a-Nb$_{2}$O$_{5}$-Ta$_{2}$O$_{5}$ (molar ratio 54:46); ML-r2SCAN+rVV10 (remark: a learned potential made the glass); density 5.58 g/cm^3
amorphous Ca53Si47 oxynitride with 50% N; ML-r2SCAN+rVV10 (remark: a learned potential made the glass); density 2.95 g/cm^3
a-ZrO$_{2}$-CaO (molar ratio 80:20); ML-r2SCAN+rVV10 (remark: a learned potential made the glass); density 5.01 g/cm^3
a-SnO$_{2}$-Ga$_{2}$O$_{3}$-ZnO-Al$_{2}$O$_{3}$ (molar ratio 67.1:11.6:17.3:4); ML-r2SCAN+rVV10 (remark: a learned potential made the glass); density 6.10 g/cm^3
W$_{45}$Fe$_{42}$B$_{13}$ metallic glass; ML-r2SCAN (remark: a learned potential made the glass); density 13.83 g/cm^3
amorphous In88Ag5Sn4Al3 oxide; ML-r2SCAN+rVV10 (remark: a learned potential made the glass); density 6.82 g/cm^3
a-Te$_{73}$S$_{22}$Ga$_{5}$; ML-r2SCAN+rVV10 (remark: a learned potential made the glass); density 5.14 g/cm^3
amorphous La14Ga8Te78; ML-r2SCAN+rVV10 (remark: a learned potential made the glass); density 5.65 g/cm^3
W$_{56}$Fe$_{34}$P$_{10}$ metallic glass; ML-r2SCAN (remark: a learned potential made the glass); density 14.73 g/cm^3
amorphous Fe71Hf12Ni10Al7; ML-r2SCAN (remark: a learned potential made the glass); density 8.75 g/cm^3
a-B$_{2}$O$_{3}$-In$_{2}$O$_{3}$-CaO-Y$_{2}$O$_{3}$ (molar ratio 30:28.3:33.3:8.3); ML-r2SCAN+rVV10 (remark: a learned potential made the glass); density 4.54 g/cm^3
amorphous Zr64As21Ti15 oxide; ML-r2SCAN+rVV10 (remark: a learned potential made the glass); density 5.01 g/cm^3
Fe$_{47}$B$_{33}$Zr$_{20}$ metallic glass; ML-r2SCAN (remark: a learned potential made the glass); density 6.80 g/cm^3
a-WO$_{3}$-MgO-ZnO (molar ratio 76:12:12); ML-r2SCAN+rVV10 (remark: a learned potential made the glass); density 5.48 g/cm^3
a-Si$_{79}$In$_{16}$Ge$_{5}$; ML-r2SCAN+rVV10 (remark: a learned potential made the glass); density 4.22 g/cm^3
amorphous Ta64Si29Mo7 oxide; ML-r2SCAN+rVV10 (remark: a learned potential made the glass); density 5.79 g/cm^3